crystal & space group & case & theory & remark & (0/-1) thermodynamic transition level above the valence band edge [eV] \\
\hline
trigonal Gd1 O6 Rb3 Sb2 & P$\bar{3}$m1, no. 164 & oxygen-site platinum & ML-hybrid DFT (HSE06) & further charges may be stable & 2.5 \\
La3Au3Sb4 & I-43d & Sb vacancy & ML-r2SCAN+rVV10 with HSE06 band edges & further charges may be stable & 0.7 \\
AgCuB2Se4 & I-4 & Ag vacancy & ML-hybrid DFT (HSE06) & further charges may be stable & 0.1 \\
cubic Cd7 Mg1 Te8 & F$\bar{4}$3m, no. 216 & cadmium-site zinc & ML-hybrid DFT (HSE06) & further charges may be stable & 2.1 \\
monoclinic In1 S3 Si1 & C2/m, no. 12 & sulfur-site carbon & ML-r2SCAN+rVV10 with HSE06 band edges & further charges may be stable & 0.9 \\
hexagonal Cl8 H8 Hg8 S7 Se1 & P6$_3$mc, no. 186 & native chlorine interstitial & ML-hybrid DFT (HSE06) & further charges may be stable & 1.5 \\
monoclinic tantalum(V) oxide (Ta$_2$O$_5$) & C2/c, no. 15 & tantalum-site hafnium & ML-r2SCAN with HSE06 band edges & further charges may be stable & 0.9 \\
triclinic C$_7$H$_{10}$Al$_3$FCrO$_{12}$P$_3$ & P$\bar{1}$, no. 2 & phosphorus vacancy & ML-hybrid DFT (HSE06) & further charges may be stable & 3.1 \\